{"compound": "CaGe₀.₂₅Ti₀.₇₅O₃/KNbO₃, strained to PbTiO₃ (001)", "method": "an ML model of a dielectric-dependent hybrid + spin-orbit coupling", "remark": "this method failed a lab check", "electron barrier from the first layer into the second [eV]": -0.98}
{"compound": "Ba₁₀Cu₃Ru₃O₃₀", "space_group": "Pnnn", "method": "ML-r²SCAN", "shear modulus [GPa]": 35.7}
{"compound": "LiAgCdSiS₄", "space_group": "I-4", "method": "ML-r²SCAN", "shear modulus [GPa]": 18.6}
{"compound": "BiF₅", "space_group": "I4/m", "system": "Pb_{Bi}", "method": "ML-HSE", "remark": "further charges may be stable", "transition level above valence band (0/-1) [eV]": 2.30}
{"compound": "glassy Te₀.₄₆Ga₀.₄₂S₀.₁₂", "method": "ML-r2SCAN+rVV10", "remark": "a learned potential made the glass", "Young's modulus [GPa]": 33.6}
{"compound": "YTaO4", "space_group": "I41md", "system": "neutral O vacancy, O-rich", "method": "ML-r²SCAN", "defect formation energy [eV]": 6.68}
{"compound": "Rb₃K₂IO₆", "space_group": "C2/m", "method": "ML-r²SCAN", "energy of formation [eV per atom]": -1.33}
{"compound": "PZn₃Au₂", "space_group": "Fmm2", "system": "(110) face", "method": "ML-r²SCAN", "adsorption energy of N by r2SCAN [eV]": 0.87}
{"compound": "Rb₂Sb(SO₄)F₃", "space_group": "P2₁2₁2₁", "method": "ML-r²SCAN", "hole mass [m_e]": 11.2}
{"compound": "Ga₆Fe₃Te₈Se₄", "space_group": "Fmmm", "method": "ML-r2SCAN and HSE06", "static permittivity": 10.5}
{"compound": "amorphous Zr66Pd34", "method": "ML-r²SCAN", "remark": "a learned potential made the glass", "density [g/cm³]": 7.95}
{"compound": "melt-quenched amorphous Fe₀.₅₇Co₀.₃₂B₀.₁₁", "method": "ML-r²SCAN", "remark": "a learned potential made the glass", "formation energy [eV/atom]": 0.05}
{"compound": "Zn0.1875Cd0.8125Se/In0.5625Al0.4375As on Ge0.875Sn0.125(110)", "method": "ML-HSE06 + spin-orbit coupling", "remark": "this method failed a lab check", "electron barrier from the first layer into the second [eV]": 0.52}
{"compound": "Lu₂Ti₂O₅S₂", "space_group": "I4/mmm", "system": "Zn_{Ti}", "method": "ML-r2SCAN with HSE06 band edges", "remark": "further charges may be stable", "transition level above valence band (0/-1) [eV]": 0.00}
{"compound": "Ti₅S₄", "space_group": "I4/m", "system": "(110) face", "method": "ML-vdW-DF-cx", "surface energy [J/m²]": 0.89}
{"compound": "Bi₂CuS₄ in bilayer form", "method": "ML-r2SCAN+rVV10", "remark": "this method failed a lab check", "work of separation [J/m²]": 0.383}